Compound, Theory, Remark, Predicted Tauc gap [eV]
"amorphous Hf–Al–W–O (23.6 at.% Hf, 10.1 at.% Al, 1 at.% W and 65.3 at.% O)", ML-r²SCAN with HSE06's shift, a learned potential made the glass; this method failed a lab check, 4.8
amorphous GeTeSe (atomic ratio Ge:Te:Se = 8:90:2), ML-r²SCAN with HSE06's shift, a learned potential made the glass; this method failed a lab check, 0.5
amorphous Ge54Te33Se13, ML-r²SCAN with HSE06's shift, a learned potential made the glass; this method failed a lab check, 0.4
amorphous Na₄₁.₆Nb₆.₄Zr₃.₇Bi₁.₆O₄₆.₇, ML-r²SCAN with HSE06's shift, a learned potential made the glass; this method failed a lab check, 3.9
amorphous GeTeS (atomic ratio Ge:Te:S = 26:18:56), ML-r²SCAN with HSE06's shift, a learned potential made the glass; this method failed a lab check, 1.5
"amorphous Ti–Ta–Al–O (22.6 at.% Ti, 6.9 at.% Ta, 3.3 at.% Al and 67.3 at.% O)", ML-r²SCAN with HSE06's shift, a learned potential made the glass; this method failed a lab check, 4.1
amorphous Zn58Zr25In9Ge8 oxide, ML-r²SCAN with HSE06's shift, a learned potential made the glass; this method failed a lab check, 3.5
amorphous Te₁₆Hf₁₀Si₇.₃O₆₆.₇, ML-r²SCAN with HSE06's shift, a learned potential made the glass; this method failed a lab check, 3.9
"amorphous Al–Ba–Ti–O (27.5 at.% Al, 7.7 at.% Ba, 5.3 at.% Ti and 59.5 at.% O)", ML-r²SCAN with HSE06's shift, a learned potential made the glass; this method failed a lab check, 4.7
"amorphous Sr–P–La–Ca–O (29.5 at.% Sr, 6.6 at.% P, 4 at.% La, 4 at.% Ca and 55.9 at.% O)", ML-r²SCAN with HSE06's shift, a learned potential made the glass; this method failed a lab check, 4.5
amorphous Si50Zr28Ba22 oxide, ML-r²SCAN with HSE06's shift, a learned potential made the glass; this method failed a lab check, 5.7
"amorphous W–Bi–Hf–Ti–O (13.5 at.% W, 7.5 at.% Bi, 6.6 at.% Hf, 2.4 at.% Ti and 69.9 at.% O)", ML-r²SCAN with HSE06's shift, a learned potential made the glass; this method failed a lab check, 3.9
"amorphous Si–Hf–Al–O (19.3 at.% Si, 11.5 at.% Hf, 3 at.% Al and 66.2 at.% O)", ML-r²SCAN with HSE06's shift, a learned potential made the glass; this method failed a lab check, 6.2
"amorphous Si–Nb–Zr–Ti–O (15 at.% Si, 12.2 at.% Nb, 2.5 at.% Zr, 1.6 at.% Ti and 68.7 at.% O)", ML-r²SCAN with HSE06's shift, a learned potential made the glass; this method failed a lab check, 4.6
amorphous Zn64In24Au12 oxide, ML-r²SCAN with HSE06's shift, a learned potential made the glass; this method failed a lab check, 2.1
amorphous Hf78Ti22 oxide, ML-r²SCAN with HSE06's shift, a learned potential made the glass; this method failed a lab check, 4.3
amorphous Al59Ga26Si15 oxide, ML-r²SCAN with HSE06's shift, a learned potential made the glass; this method failed a lab check, 4.7
"amorphous Ta–Ti–Ga–Si–O (14.6 at.% Ta, 8.9 at.% Ti, 4.8 at.% Ga, 3.5 at.% Si and 68.3 at.% O)", ML-r²SCAN with HSE06's shift, a learned potential made the glass; this method failed a lab check, 4.4
"amorphous Ba–Zr–O (28.8 at.% Ba, 14.2 at.% Zr and 57.1 at.% O)", ML-r²SCAN with HSE06's shift, a learned potential made the glass; this method failed a lab check, 4.6
amorphous Ti62Al28Hf10 oxide, ML-r²SCAN with HSE06's shift, a learned potential made the glass; this method failed a lab check, 4.1
amorphous Al41Si37P22 oxide, ML-r²SCAN with HSE06's shift, a learned potential made the glass; this method failed a lab check, 6.9
"amorphous Si–Pb–P–O (17 at.% Si, 11.9 at.% Pb, 7.2 at.% P and 63.9 at.% O)", ML-r²SCAN with HSE06's shift, a learned potential made the glass; this method failed a lab check, 4.6
amorphous Ge45Si13S42, ML-r²SCAN with HSE06's shift, a learned potential made the glass; this method failed a lab check, 0.9
"amorphous Si–Al–P–O (20.2 at.% Si, 11.8 at.% Al, 2.8 at.% P and 65.2 at.% O)", ML-r²SCAN with HSE06's shift, a learned potential made the glass; this method failed a lab check, 6.7
amorphous Ga₃₃.₄Al₅.₂Si₁.₂O₆₀.₂, ML-r²SCAN with HSE06's shift, a learned potential made the glass; this method failed a lab check, 3.6
"amorphous P–Na–Si–O (23.4 at.% P, 5.1 at.% Na, 3.5 at.% Si and 68 at.% O)", ML-r²SCAN with HSE06's shift, a learned potential made the glass; this method failed a lab check, 7.3
"amorphous Sc–B–O–N (40 at.% Sc, 1.7 at.% B, 50.2 at.% O and 8.2 at.% N)", ML-r²SCAN with HSE06's shift, a learned potential made the glass; this method failed a lab check, 4.1
amorphous Ge68Mg32 oxide, ML-r²SCAN with HSE06's shift, a learned potential made the glass; this method failed a lab check, 4.2
amorphous Zr₂₅Ti₈.₃O₆₆.₇, ML-r²SCAN with HSE06's shift, a learned potential made the glass; this method failed a lab check, 4.4
amorphous Si54Sc30Zr16 oxide, ML-r²SCAN with HSE06's shift, a learned potential made the glass; this method failed a lab check, 5.8
"amorphous Hf–Al–Ti–O (19 at.% Hf, 11.3 at.% Al, 4.9 at.% Ti and 64.8 at.% O)", ML-r²SCAN with HSE06's shift, a learned potential made the glass; this method failed a lab check, 4.3
"amorphous Ti–Nb–Si–O (18.8 at.% Ti, 8.9 at.% Nb, 4.1 at.% Si and 68.2 at.% O)", ML-r²SCAN with HSE06's shift, a learned potential made the glass; this method failed a lab check, 4.1